Properties predicted by machine learning for possibly hypothetical materials.

- GaAgOS (space group No. 9), temperature: 300 K: ML-DFT-r2SCAN median mean free path of heat carriers 4.8 nm